Machine-learning estimates for materials that may not exist (not simulated directly)

Task: estimate the ML-r2SCAN result for Al2N3NaZn (Pbca, orthorhombic).
Answer: estimated band gap 2.52 eV

Q: What does ML-HSE06 give for KV2Cl6 (P-6)?
A: The estimated band gap is 0.46 eV.

Task: estimate the ML-r²SCAN, quasi-harmonic to first order result for NaSn2N3 (Cmc21).
Answer: mean linear thermal expansion at 300 K by r2SCAN 5.6 10⁻⁶/K

Task: estimate the ML-r2SCAN result for amorphous SiO2/HfO2 with a mixed-oxide dipole layer (75% Sm, 25% Bi) (remark: a learned potential made the glass; this method failed a lab check; the HfO2 is largely crystalline).
Answer: threshold shift -0.601 V

Q: What does ML-HSEsol give for F3H2NNi2 (P2221, orthorhombic)?
A: The estimated band gap is 4.40 eV.

Task: estimate the ML-r2SCAN result for 4H-SiC(000-1) covered by LaRh2.
Answer: interface energy 0.83 J/m²

Q: What does ML-r2SCAN give for ordered ScTe0.5Se0.5 (Fd-3m, cubic)?
A: The shear modulus is 39.4 GPa.

Q: What does ML-r²SCAN+rVV10 with HSE06 band edges give for SnO(001) with a Nb2Se3(10-1) overlayer (remark: this method failed a lab check)?
A: The electron barrier is 0.10 eV.

Q: What does ML-HSE06 on a learned potential's paths give for Ni vacancy hopping in AuLa3NiS7 (P-1, triclinic) (ion charge: 2, path: the easiest)?
A: The migration barrier is 1.18 eV.

Q: What does ML-r²SCAN and r²SCAN+rVV10 give for Ca4OI6 (P63mc)?
A: The electronic permittivity is 4.11.

Task: estimate the ML-r2SCAN result for the dilute limit of Sb doping in Re (rhenium) (P63/mmc, hexagonal).
Answer: heat of solution from its element 1.67 eV

Task: estimate the ML-r2SCAN result for the N40Zr33 (001) surface (P-1, triclinic).
Answer: surface energy 1.38 J/m2